Estimated by a model fitted to DFT

When interstitial Ga in the first coordination shell of one N atom in place of a host Ga atom in wurtzite GaN is calculated with estimated HSE06, the binding energy (positive if they attract) (between neutral defects) is 5.45 eV.

When substitutional Ti on the Y site as a nearest neighbour of the Na_Y substitutional defect in bixbyite Y2O3 is calculated with ML-HSE06 (remark: shallow levels aren't counted), the position of the 0/-1 level above the VBM is 0.96 eV.

We ran ML-HSE06 on interstitial Na beside the O vacancy in β-Ga2O3 (space group C2/m) and found that its binding energy associated with v_O(0) + Na_i(+1) → v_O–Na_i(+1) is 0.16 eV.

When a Ba_Hf substitution paired with interstitial N in monoclinic HfO2 is calculated with estimated HSE06, the binding energy (positive if they attract) (Ba_Hf(-2) + N_i(-1) → Ba_Hf–N_i(-3)) is 0.1 eV.

When Ca substituting for Ga and the As-on-Ga substitution on neighbouring sites in cubic GaAs is calculated with ML-estimated HSE06, the E_B (neutral) is 1.25 eV.

When the 1NN complex of the Ca_Al substitutional defect with the As_Al substitutional defect in θ-Al2O3 is calculated with estimated HSE06 (remark: shallow levels aren't counted), the thermodynamic +2/+1 level above the valence band is 0.1 eV.

When Mo substituting for In paired with a N atom at an interstitial site in bixbyite In2O3 is calculated with ML-HSE06 (remark: shallow levels aren't counted), the transition level above valence band (+5/+4) is 0.15 eV.

When Ta replacing an Al atom paired with substitutional Zr on the Al sublattice in zinc-blende AlAs is calculated with ML-HSE06 (remark: shallow levels aren't counted), the 0/-1 level, VBM-referenced is 2.04 eV.

We ran ML-predicted HSE06 on Ga on the N sublattice in the first coordination shell of Ge at a site normally held by Al in wurtzite AlN (remark: shallow levels aren't counted) and found that its charge transition level (+5/+4) below the conduction band minimum is 5.25 eV.

When a complex of Hf replacing an Al atom and W on the Al site in rhombohedral LaAlO3 is calculated with ML-predicted HSE06, the binding energy for Hf_Al(+1) + W_Al(-1) → Hf_Al–W_Al(0) is 0.38 eV.

When Ta substituting for W next to Ga substituting for W in bulk 2H-WS2 is calculated with ML-estimated HSE06 (remark: shallow levels aren't counted), the (-2/-3) level measured from the valence band maximum is 1.04 eV.

When Na occupying one Cu site next to the Te-on-O substitution in cuprite Cu2O is calculated with estimated HSE06 (remark: shallow levels aren't counted), the transition level above valence band (+3/+2) is 0.1 eV.

When a nearest-neighbor pair of a H_i interstitial and substitutional Zn on the Si sublattice in 4H-SiC is calculated with ML-predicted HSE06, the Fermi-level-dependent binding energy at the conduction band's bottom is -0.41 eV.

We ran ML-predicted HSE06 on one H atom in an interstitial position and the Be interstitial side by side in C (space group Fd-3m) (remark: shallow levels aren't counted) and found that its ε(+1/0) measured down from the conduction band edge is 2.88 eV.

When the Ba_Si substitutional defect directly beside an interstitial C atom in α-quartz SiO2 is calculated with ML-estimated HSE06 (remark: shallow levels aren't counted), the transition level above valence band (-2/-4) is 7.04 eV.

When mobile interstitial As [+1] in hafnon, HfSiO4 is calculated with ML-r2SCAN, the migration barrier is 0.77 eV.